ML-r2SCAN meta-GGA predicts that GdSbO4 (C2/m) has a shear modulus G of 68 GPa. ML-r2SCAN+rVV10 gives the Pt_Ba + Ba_Pt antisite pair in Ba1 Pt1 Se3 (P-31m) (charge: 0) a defect formation energy E_form of a closely spaced antisite pair of 3.91 eV. ML-HSE06 hybrid DFT predicts that Ga4 O9 Zn3 (Cmm2) has an estimated energy band gap of 3.25 eV. ML-r2SCAN+rVV10 with HSE06 band edges predicts that monolayer PdSe2 on graphite (remark: this method failed a lab check) has a barrier height ΦBn of 0.99 eV. ML-r2SCAN meta-GGA gives a neutral Ta vacancy in Ta2MoN5 (Cmcm) (Ta-rich) an E_f of 5.40 eV. ML-r2SCAN meta-GGA gives Bi1 Cu1 S4 Zr1 (Imma) (remark: without LO-TO splitting) a highest Γ-point phonon frequency of 338 cm-1. ML-r2SCAN+rVV10 with HSE06 band edges gives Pnma LaScO3(100) on R-3m NaTlO2(10-14) a valence band offset ΔEv (positive if lower in NaTlO₂) of -0.06 eV. ML-r2SCAN+rVV10 gives the (010) face of As1 Ga1 O6 Ti1 (Pc) an E_surf of 1.32 J/m^2. ML-r2SCAN meta-GGA predicts that a neutral N vacancy in Zr3CrN6 (Cmc21) (N-rich) has an E_f of 1.56 eV. ML-r2SCAN meta-GGA gives La2 O14 S2 Te2 Zn1 (P-1) (calculated at 300 K) a kL (no isotope scattering) of 1.16 W/mK. ML-r2SCAN meta-GGA gives Ag1 Bi1 Br6 Li2 (C2) an ε_inf of 4.33. ML-r2SCAN+D3 predicts that AlSbTeSe glass (atomic ratio Al:Sb:Te:Se = 18:19:31:32) (remark: a learned potential made the glass) has an estimated Eg excluding tail states of 1.45 eV. ML-r2SCAN+rVV10 gives As1 Cd2 Ge2 In6 P9 (C2) (temperature: 300) a r2SCAN-BTE orientationally averaged lattice thermal conductivity at 300 K in the isotopically pure limit of 18.2 W/mK. ML-r2SCAN meta-GGA gives C4 Mg1 Sc3 (P4/mmm) an average linear thermal expansion coefficient at 300 K of 8.8 ppm/°C. ML-HSE06 hybrid DFT predicts that B6 Bi1 Ga5 O18 (P321) has an estimated energy band gap of 5.42 eV. ML-r2SCAN meta-GGA gives a neutral La vacancy in LaNi2B2N (I4/mmm) (La-rich) an E_f of 4.05 eV. ML-HSE06 hybrid DFT predicts that Ba1 Li2 O4 Pb1 (P2/m) has an estimated energy band gap of 2.42 eV. ML-r2SCAN+rVV10 predicts that Ag1 Cd2 Ga1 Te4 (Pmn2₁) has a heat of formation of -0.40 eV/atom. an ML model of a learned potential gives Si–Ta–O–N glass (21.4 at.% Si, 11 at.% Ta, 62.2 at.% O and 5.4 at.% N) a mass density (ρ) of 3.94 g/cm^3. ML-r2SCAN+rVV10 predicts that amorphous Si77C14N9 at 2.227 g/cm³ (remark: a learned potential made the glass) has a per-atom formation energy of 0.17 eV/atom. ML-r2SCAN with HSE06 band edges gives S_As in As2 Ga3 Li1 S2 (P-4m2) (at the defect's most favorable μ limit) (remark: further charges may be stable) a formation energy with the Fermi level at midgap of 0.37 eV. ML-RPBE predicts that the (112) face of Au5 La2 Sn3 (P-4m2) has a DFT-RPBE CH₃ adsorption energy of 0.81 eV. ML-r2SCAN meta-GGA predicts that the Nb₃Au/GaN(000-1) contact has an interfacial energy γ of 0.76 J/m^2. ML-r2SCAN meta-GGA predicts that Ni3ZnN (Pm-3m) has an estimated energy band gap of 0.00 eV.